Approximate values from a learned model for real and hypothetical materials:

Within ML-r2SCAN, Rb6VGaO16 [P-3m1] is found to have an electronic part of the relative permittivity (εel) of 2.6.

Within ML-HSE06, Sr2(H2PO3)2(C2O4) [C2/c] is found to have an electronic part of the relative permittivity (εel) of 2.5.

Sr(BrO3)2 [Cc] was studied in ML-HSE06, where its electronic part of the relative permittivity (εel) equals 2.8.

Within ML-r2SCAN, Ni2Mn3O8 [C2/m] is found to have an electronic contribution to the dielectric constant from r2SCAN of 6.8.

Within ML-r2SCAN, NaAg2SbSeS3 [Pmn21] is found to have an electronic contribution to the dielectric constant from r2SCAN of 6.2.

Within ML-r2SCAN, CuYSeS [Cc] is found to have an electronic part of the relative permittivity (εel) of 8.

Within ML-r2SCANh, K2NaAlAs2 [Ibam] is found to have an electronic part of the relative permittivity (εel) of 5.5.

Within ML-HSE06, KNb2PS10 [Pca21] is found to have an electronic part of the relative permittivity (εel) of 5.0.